Estimates for ideal, clean interfaces

When Cmcm ScGe(010) on P21/m ZrTe3(001) is calculated with estimated r2SCAN+rVV10, the work of separation is 1.31 J/m².
We ran estimated r2SCAN+rVV10 on P4/mmm NbRu(101) on Pbca ZnAs(010) (remark: this method failed a lab check: work of separation) and found that its work of separation is 2.66 J/m².
When the B-terminated ReB₂(0001)–Sr(001) interface is calculated with estimated r2SCAN+rVV10 (remark: this method has passed no lab check, and failed one on pairs that react), the work of separation is 2.2 J/m².
When the fcc Cu(110)/AlB2-type ThNi₂(0001) interface is calculated with estimated r2SCAN+rVV10, the work of separation is 3.76 J/m².
When C2/m NbSb2(20-1) on C2/m Pt3Si(11-1) is calculated with estimated r2SCAN+rVV10, the work of separation is 2.23 J/m².
When the CsCl-type TbZn(110)/fcc Pt(111) interface is calculated with estimated r2SCAN+rVV10, the work of separation is 4.45 J/m².
When the fluorite-type HgF₂(110)/tetragonal TlAlF₄(001) interface is calculated with estimated r2SCAN+rVV10, the work of separation is 0.36 J/m².
When the chalcopyrite MgGeAs₂(100)/tetragonal Cu₂CdSiTe₄(103) interface is calculated with estimated r2SCAN+rVV10, the work of separation is 0.73 J/m².
We ran estimated r2SCAN+rVV10 on the cubic TaIr₃(100)/cubic Co₂MnSi(110) interface and found that its work of separation is 5.21 J/m².
We ran estimated r2SCAN+rVV10 on Pm-3m VTc(110) on P42/mnm MgH2(110) (remark: this method failed a lab check: work of separation) and found that its work of separation is 2.18 J/m².
We ran estimated r2SCAN+rVV10 on P42/mbc SeO2(100) on Pnma LaBO3(100) and found that its work of separation is 0.92 J/m².
When the cubic Nb₃Ge(100)/rhombohedral B(011̄2) interface is calculated with estimated r2SCAN+rVV10 (remark: this method failed a lab check: work of separation), the work of separation is 5.37 J/m².
We ran estimated r2SCAN+rVV10 on the L12 CuAu₃(100)/hexagonal SrAs(101̄0) interface (remark: this method failed a lab check: work of separation) and found that its work of separation is 1.91 J/m².
We ran estimated r2SCAN+rVV10 on the fcc Al(111)/cubic LaMg(111) interface and found that its work of separation is 2.04 J/m².
We ran estimated r2SCAN+rVV10 on the hexagonal Hf₃Al₃C₅(0001)/NaTl-type LiGa(111) interface and found that its work of separation is 1.64 J/m².
We ran estimated r2SCAN+rVV10 on Pmc21 InGaN2(010) [wurtzite (10-10)] on R-3 La4Ti3O12(0001) and found that its work of separation is 1.35 J/m².
We ran estimated r2SCAN+rVV10 on Im-3m V(100) on I-42m NiSi3P4(100) (remark: this method failed a lab check: work of separation) and found that its work of separation is 3.97 J/m².
We ran estimated r2SCAN+rVV10 on the cubic V₃Sb(110)/cubic Ca(110) interface and found that its work of separation is 2.29 J/m².
When Ia-3 Mg3P2(110) on R3m GeTe(11-20) is calculated with estimated r2SCAN+rVV10, the work of separation is 1.02 J/m².
When the tetragonal Ta₂Se(001)/marcasite-type OsSb₂(101) interface is calculated with estimated r2SCAN+rVV10 (remark: this method failed a lab check: work of separation), the work of separation is 0.79 J/m².
When Fm-3m Rb2S(110) on Pm-3m KMgF3(110) is calculated with estimated r2SCAN+rVV10, the work of separation is 0.6 J/m².
We ran estimated r2SCAN+rVV10 on the tetragonal BaTiO₃(110)/perovskite LaRhO₃(100) interface and found that its work of separation is 3.15 J/m².
When I-42d AgGaTe2(110) on P42/mnm SnO2(101) is calculated with estimated r2SCAN+rVV10, the work of separation is 0.73 J/m².
We ran estimated r2SCAN+rVV10 on the orthorhombic Cu₂SnTe₃(101)/C15 MgCu₂(111) interface and found that its work of separation is 1.55 J/m².